Output of a DFT surrogate (not simulated directly)

Compound  Space group  Case  Functional  Remark  Result
In3AsP2F18  Pm  -  ML-G0W0 with spin-orbit coupling  -  estimated band gap 6.61 eV
β-Al1.5In0.5O3/β-Al0.75In0.5Ga0.75O3 on β-Al1.25In0.25Ga0.5O3(010)  -  -  an ML model of a dielectric-dependent hybrid+SOC  this method failed a lab check  conduction band offset Ec(β-Al0.75In0.5Ga0.75O3) − Ec(β-Al1.5In0.5O3) -0.89 eV
crystalline Hf3NbN4 on top of amorphous ZrO2  -  -  ML-r2SCAN  a learned potential made the glass; this method failed a lab check  metal gate effective work function 3.48 eV
TaNbNiPd (1 0 2)  P4mm  -  ML-r2SCAN  -  electron work function 4.37 eV
AlSn3Sb3  Cmmm  -  ML-r2SCAN+rVV10  -  formation enthalpy 0.05 eV atom⁻¹
junction between K0.5Ag0.5NbO3 and KTaO3, pseudomorphic on SrTiO3(001)  -  -  an ML model of a dielectric-dependent hybrid+SOC  this method failed a lab check  valence band offset Ev(K0.5Ag0.5NbO3) − Ev(KTaO3) 0.71 eV
Zn(SH)F (0 0 1)  Pnma  -  ML-r2SCAN  -  E_vac − E_VBM 6.21 eV
Al3Pt on top of amorphous ZrO2  -  -  ML-r2SCAN  a learned potential made the glass  unrelaxed Wad 2.24 J/m²
junction between ZnCdSe (43.75% Zn) and AlAsSb (81.25% Sb), pseudomorphic on InP(001)  -  -  ML-HSE06+SOC  this method failed a lab check  valence band offset Ev(Zn0.4375Cd0.5625Se) − Ev(AlAs0.1875Sb0.8125) -1.27 eV
PtTe2 monolayer in contact with Sc(10-10)  -  -  ML-r2SCAN+rVV10 with HSE06 band edges  this method failed a lab check  n-SBH 1.28 eV
bilayer black Ga  -  -  ML-r2SCAN+rVV10  this method failed a lab check  ideal work of separation 0.362 J/m²
film of Yb3Ge5 on GaSb(110)  -  -  ML-r2SCAN  -  interfacial energy σ 0.25 J/m²
MgMn6Se4  P-6m2  -  ML-r2SCAN  -  plasma frequency 1.42 eV
Ca8Al4Fe4S15O5  P1  -  ML-r2SCAN+U and HSE06  -  static relative permittivity 12.2
junction between Al0.9375Ga0.0625As0.5625P0.4375 and Si, pseudomorphic on In0.5Ga0.5As(001)  -  -  ML-HSE06+SOC  this method failed a lab check  valence band offset Ev(Al0.9375Ga0.0625As0.5625P0.4375) − Ev(Si) -0.49 eV
cubic GaN(100) covered by antifluorite Na2O(110)  -  -  ML-r2SCAN+rVV10 with HSE06 band edges  -  valence band offset Ev(Na2O) − Ev(GaN) -1.30 eV
BaSO4  I41/amd  -  ML-r2SCAN  -  formation enthalpy -2.42 eV atom⁻¹
BaLu4Sn4Se  Pmmn  -  ML-r2SCAN  -  formation enthalpy -1.01 eV atom⁻¹
K4FeTe3  P21/m  manganese incorporated on the iron sublattice  an ML model of the study of a defect (r2SCAN+rVV10, against HSE06's band edges)  further charges may be stable  ΔEf of the defect at midgap under optimal growth conditions for its formation 0.22 eV
orthorhombic PbCl2(001) covered by rhombohedral Ge4As2Te7(0001)  -  -  ML-r2SCAN+rVV10 with HSE06 band edges  -  valence band offset Ev(Ge4As2Te7) − Ev(PbCl2) 2.70 eV
Ti5N4  R-3m  -  ML-r2SCAN  -  plasma frequency 3.52 eV
Mg2BeSn4Pt (1 1 1)  Cmm2  -  ML-r2SCAN  -  electron work function 4.15 eV
ThPd3Si2  P63/mmc  -  an ML model of the bands' velocities (r2SCAN, with PBEsol's spin-orbit correction)  -  ħω_p (r²SCAN) 4.20 eV
Rb2FeI4  I4mm  -  ML-r2SCAN  -  high-frequency dielectric constant ε∞ (r2SCAN) 3.55